| compound | symmetry | method | ε(0) |
|---|---|---|---|
| Cs2PrCl5 | Pnma | ML-r2SCAN and r2SCAN+rVV10 | 6.6 |
| manganese iron sulfide Mn5Fe2S8 | P2 | ML-r2SCAN and r2SCAN+rVV10 | 9.8 |
| lanthanum tin selenide La2SnSe5 | Pnma | ML-DFT-r2SCAN | 23.8 |
| KLu3Br5F5 | P1 | ML-DFT-r2SCAN | 7.2 |
| FeNiTeO6 | P-1 | ML-r2SCAN+U and HSE06 | 15.0 |
| Gd6MnAl6Cu6Ru2O30 | P21/c | ML-r2SCAN+U, with HSE06's ε∞ | 17.7 |
| NbFeOsAl | F-43m | ML-DFT-r2SCAN | 57.2 |
| calcium yttrium copper oxide CaY2Cu2O6 | I4/mmm | ML-r2SCAN and HSE06 | 25.3 |
| magnesium chromium titanium sulfide Mg2Cr3TiS8 | R-3m | ML-r2SCAN and HSE06 | 10.8 |
| strontium zirconium oxide SrZr2O5 | Cmcm | ML-DFT-r2SCAN | 16.3 |
| Sb2Se2S | Pnma | ML-r2SCAN and r2SCAN+rVV10 | 86 |
| Cd2BeGeTe4 | I-4 | ML-r2SCAN and r2SCAN+rVV10 | 15.7 |
| Ga2SiSe | I-42d | ML-DFT-HSE06 | 13.4 |
| Ra3Ta2O8 | Pmn21 | ML-DFT-r2SCAN | 15.1 |
| CaMg2(SO4)3 | Pca21 | ML-DFT-r2SCAN | 6.9 |
| MgHgSnS4 | Imma | ML-r2SCAN and r2SCAN+rVV10 | 14.7 |
| AcScO3 | Pnma | ML-DFT-r2SCAN | 29.6 |
| cerium nickel aluminum sulfide Ce3NiAlS7 | P63 | ML-r2SCAN and HSE06 | 16.3 |
| TbFeSiO5 | P1 | ML-DFT-r2SCAN | 14.3 |
| manganese aluminum oxide Mn2AlO4 | Pnma | ML-r2SCAN+U, with HSE06's ε∞ | 11.7 |
| Nd2HgO2Cl2 | Fm-3m | ML-HSEsol | 12.3 |
| Ba2ZrO4 | P21/c | ML-DFT-r2SCAN | 18.0 |
| Rb2ZnGe2O6 | C2221 | ML-r2SCANh | 7.8 |
| Hf5Mg4Ge3S17 | Pnma | ML-r2SCAN and r2SCAN+rVV10 | 17.5 |